{"compound": "alpha-Al", "system": "Sr as a dilute alloying solute", "method": "ML-r²SCAN", "heat of solution from its element [eV]": 1.71}
{"compound": "Y₂Ti₁₂Ir₃S₂₅", "space_group": "Pbam, #55", "method": "ML-r2SCAN+rVV10", "bulk modulus [GPa]": 87}
{"compound": "CaZrGeO₅", "space_group": "P1̄, #2", "system": "lanthanum atom occupying a calcium lattice site (La(Ca)), under the most favorable growth conditions for the defect", "method": "ML-r2SCAN with HSE06 band edges", "remark": "further charges may be stable", "formation energy with Fermi level in mid gap [eV]": -0.57}
{"compound": "BaO", "space_group": "P4/nmm, #129", "system": "migration of the oxygen vacancy, ion charge: -2, path: the easiest", "method": "ML-r2SCAN+rVV10 on a learned potential's paths", "migration barrier [eV]": 0.60}
{"compound": "MoS₂ monolayer contacted by CoSi₂ (111)", "method": "ML-r2SCAN+rVV10", "unrelaxed work of separation [J/m²]": 0.37}
{"compound": "TbMo₂SbO₉", "space_group": "C2/c, #15", "method": "ML-r²SCAN", "mean electron effective mass [electron masses]": 2.8}
{"compound": "CaBiGaB₂O₇", "space_group": "Cmm2, #35", "method": "ML-r²SCAN", "remark": "without LO-TO splitting", "highest zone-center phonon frequency [cm⁻¹]": 1116}
{"compound": "Co(0001) on Pd2Si(11−21) (Fe2P structure)", "method": "ML-r2SCAN+rVV10", "remark": "this method failed a lab check", "work of separation [J/m²]": 3.50}